{"compound": "Na₆Sr₁₃Ca₂Sb₄P₁₂", "space_group": "P2₁/m", "method": "ML-r²SCAN+rVV10", "effective mass of electrons [m0]": 0.57}
{"compound": "Ra₄Na₂Li₃P₅", "space_group": "P2₁2₁2", "system": "interstitial H atom (Hᵢ)", "method": "ML-HSE", "remark": "further charges may be stable", "E(−1/0) - E_VBM [eV]": 0.68}